Task: estimate the ML-r²SCAN result for HfAu6Zn6 (P6/mmm).
Answer: direction-averaged coefficient of linear thermal expansion (CLTE) at 300 K 16.6 ppm/K

Q: What does ML-r2SCAN, quasi-harmonic to first order give for Ti2Zn5Re6PtRh5 (R3m)?
A: The mean linear thermal expansion coefficient at 300 K from r2SCAN is 7.5 ppm/K.

Task: estimate the ML-r2SCAN, quasi-harmonic to first order result for Co2Be2H (P4/mmm).
Answer: mean linear thermal expansion coefficient at 300 K from r2SCAN 9.6 ppm/K

Q: What does ML-r2SCAN, quasi-harmonic to first order give for Ta4Tc2C (Fd-3m)?
A: The mean linear thermal expansion coefficient at 300 K from r2SCAN is 5.2 ppm/K.

Task: estimate the ML-r2SCAN, quasi-harmonic to first order result for BaCa2Y6O12 (P-6).
Answer: mean linear thermal expansion coefficient at 300 K from r2SCAN 10.3 ppm/K

Q: What does ML-r2SCAN, quasi-harmonic to first order give for SrMg2GeTe4S (Pnnm)?
A: The mean linear thermal expansion coefficient at 300 K from r2SCAN is 18.8 ppm/K.

Q: What does ML-r2SCAN, quasi-harmonic to first order give for Li4CuAu2 (R-3m)?
A: The mean linear thermal expansion coefficient at 300 K from r2SCAN is 26.9 ppm/K.

Task: estimate the ML-r2SCAN, quasi-harmonic to first order result for HfTa2Co2CuInSn2 (P3m1).
Answer: mean linear thermal expansion coefficient at 300 K from r2SCAN 7.5 ppm/K

Q: What does ML-r2SCAN, quasi-harmonic to first order give for AgAu2Al6 (P-3m1)?
A: The mean linear thermal expansion coefficient at 300 K from r2SCAN is 12.0 ppm/K.

Task: estimate the ML-r2SCAN, quasi-harmonic to first order result for Hf9B2PbC6 (Cm).
Answer: mean linear thermal expansion coefficient at 300 K from r2SCAN 6.0 ppm/K

Q: What does ML-r2SCAN, quasi-harmonic to first order give for Sc3Cr5O12 (Ia-3d)?
A: The mean linear thermal expansion coefficient at 300 K from r2SCAN is 8.4 ppm/K.

Q: What does ML-r²SCAN give for Sc4MoN4 (P4mm)?
A: The direction-averaged coefficient of linear thermal expansion (CLTE) at 300 K is 6.9 ppm/K.

Task: estimate the ML-r2SCAN, quasi-harmonic to first order result for Mg9Be4Zn3Te12O4 (P1).
Answer: mean linear thermal expansion coefficient at 300 K from r2SCAN 7.6 ppm/K

Task: estimate the ML-r²SCAN result for SrZn2HgP4 (P-1).
Answer: direction-averaged coefficient of linear thermal expansion (CLTE) at 300 K 12.9 ppm/K

Task: estimate the ML-r2SCAN, quasi-harmonic to first order result for Ti3Mo2C3B2 (P3).
Answer: mean linear thermal expansion coefficient at 300 K from r2SCAN 5.6 ppm/K

Task: estimate the ML-r²SCAN result for Ca5Ge2N6 (C2/m).
Answer: direction-averaged coefficient of linear thermal expansion (CLTE) at 300 K 11.3 ppm/K